A fitted model's guesses for known or invented materials (not calculations)

When CaAl$_{21}$Ga$_2$PtRh$_5$ (Cm) is calculated with ML-r²SCAN, the K/μ is 1.87.
We ran ML-r²SCAN on Sr$_3$As$_2$ (Ia-3) and found that its K/μ is 2.40.
We ran ML-r2SCAN+U on RaNi$_2$(AsO$_4$)$_2$ (R-3) and found that its K/μ is 1.57.
When Y$_5$Ga$_3$ (P6$_3$/mcm) is calculated with ML-r²SCAN, the K/μ is 1.81.